compound  symmetry  theory  threshold energy for direct absorption of 10 per micrometer [eV]
C19H15FeAsO3  #2  ML-r2SCAN+rVV10 shifted to the HSE06 gap  4.31
RbCuH  #65  ML-r2SCAN+rVV10 shifted to the HSE06 gap  2.40